Rough figures, taken from calculations and perturbed at random

compound; symmetry; case; theory; remark; result
hafnium silicate (HfSiO4); I41/amd; Si-on-Hf antisite defect next to a N dopant on an O site (SiHf–NO); approximate HSE06; "N_O–Si_Hf(+5) may not be converged; N_O(+5) may not be converged; the host may rearrange around N_O(+5)"; association energy for (N_O-Si_Hf)^5+ from N_O^5+ + Si_Hf^0 (energy released on pairing) 3.72 eV
HfO2; Pca21; C on O's site next to F on O's site; approximate HSE06; -; association energy for (C_O-F_O)^2+ from C_O^+ + F_O^+ (energy released on pairing) 0.32 eV
tungsten disulfide (WS2); P63/mmc; interstitial Ru diffusion, bulk 2H, net charge 0, unpaired electrons: 2; approximate HSE06; -; barrier to migration along the (0 0 1) plane 1.28 eV
cubic BAs; F-43m; As on B's site next to a vacancy of B; approximate HSE06; -; (0/-) acceptor level above the valence band 0.89 eV
4H-SiC; P63mc; O on C's site next to Si on C's site; approximate HSE06; -; association energy for (O_C-Si_C)^2+ from O_C^2+ + Si_C^0 (energy released on pairing) 0.21 eV
zinc-blende gallium phosphide; F-43m; missing P atom next to a missing Ga atom (VP–VGa); approximate HSE06; -; (2+/+) double donor level above the valence band 0.25 eV
gallium arsenide (GaAs); F-43m; interstitial Be diffusion, zinc-blende, doubly positive; approximate HSE06; -; three-dimensional migration energy 0.51 eV
diamond-cubic germanium; Fd-3m; substitutional C impurity next to a substitutional C impurity (CGe–CGe); approximate HSE06; -; (0/-) acceptor level above the valence band 0.23 eV
cubic zinc telluride; -; missing Zn atom next to a N dopant on a Te site (VZn–NTe); approximate HSE06; N_Te–v_Zn can rearrange into a lower defect; association energy for (N_Te-V_Zn)^3- from N_Te^- + V_Zn^2- (energy released on pairing) -1.27 eV
Si2N2O; Cmc21; P on Si's site next to interstitial H; approximate HSE06; -; (0/2-) transition level above the valence band 5.35 eV
w-aluminum nitride; -; Mg dopant on an Al site next to a C dopant on a N site (MgAl–CN); approximate HSE06; -; association energy for (C_N-Mg_Al)^- from C_N^0 + Mg_Al^- (energy released on pairing) 0.13 eV
wurtzite gallium nitride; P63mc; P dopant on a N site next to a C dopant on a N site (PN–CN); approximate HSE06; -; (3+/+) transition level above the valence band 0.1 eV
ordered Hf0.5Zr0.5O2; Pc; native O interstitial next to a Si dopant on a Hf site (O_i–Si_Hf), ordered mixed crystal; approximate HSE06; the host may rearrange around O_i(+2); association energy for (Si_Hf-O_i)^2+ from Si_Hf^0 + O_i^2+ (energy released on pairing) 1.36 eV
alumina (Al2O3); R-3c; migration of the Fe_Al–V_Al pair, corundum, triply negative, unpaired electrons: 5; approximate r²SCAN; 1 of the search's elastic bands or relaxations gave no result, which could hide a lower path; three-dimensional migration energy 2.3 eV
α-quartz silica; P3221; S dopant on an O site next to a Ge dopant on a Si site (SO–GeSi); approximate HSE06; "Ge_Si–S_O(+3) may not be converged; the host may rearrange around Ge_Si–S_O(+3); S_O(+2) may not be converged; the host may rearrange around S_O(+2)"; association energy for Fermi energy at the valence band edge (energy released on pairing) 1.09 eV
YOF; R-3m; Ru migration by the interstitial mechanism, rhombohedral, charge +2; approximate r²SCAN; "r2SCAN's barrier changed by +0.42 eV from the smaller supercell to the larger, so it may not be converged in the cell's size; In r2SCAN the search met a form with two or more host atoms on other elements' sites, 3.0 eV under the path's top; If the spin changes on the way, to 2 unpaired electrons, the barrier in r2SCAN could be as low as 4.18 eV; If the spin changes on the way, to 2 unpaired electrons, the barrier in HSE06 could be as low as 4.18 eV"; barrier to migration along the (0 0 1) plane 5.39 eV
monoclinic zirconia; P21/c; Ca dopant on a Zr site next to a C dopant on an O site (CaZr–CO); approximate HSE06; -; association energy for (C_O-Ca_Zr)^2- from C_O^0 + Ca_Zr^2- (energy released on pairing) 0.08 eV
silver (Ag); Fm-3m; interstitial N diffusion, fcc; approximate r²SCAN; -; three-dimensional migration energy 0.97 eV
cubic calcium fluoride; -; missing Ca atom next to a La dopant on a Ca site (VCa–LaCa); approximate HSE06; -; association energy for (La_Ca-V_Ca)^- from La_Ca^+ + V_Ca^2- (energy released on pairing) 1.07 eV
2H-tungsten diselenide; -; missing W atom next to a Ta dopant on a W site (VW–TaW); approximate HSE06; -; (0/-) acceptor level above the valence band 0.2 eV
diamond cubic Si; Fd-3m; P on Si's site next to Sb on Si's site; approximate HSE06; -; association energy for (P_Si-Sb_Si)^+ from P_Si^+ + Sb_Si^+ + e⁻ (energy released on pairing) -0.06 eV
hexagonal La2O3; P-3m1; Ge on La's site next to Y on La's site; approximate HSE06; "Ge_La–Y_La(-1) has rearranged away from the named sites; the host may rearrange around Ge_La–Y_La(-1)"; (+/-) transition level above the valence band 3.27 eV
rutile tin dioxide; P42/mnm; Nb dopant on a Sn site next to a Ga dopant on a Sn site (NbSn–GaSn); approximate HSE06; -; association energy for (Ga_Sn-Nb_Sn)^0 from Ga_Sn^- + Nb_Sn^+ (energy released on pairing) 0.39 eV
2H-MoS2; P63/mmc; C on S's site next to Re on Mo's site; approximate HSE06; -; (0/-) acceptor level above the valence band 0.42 eV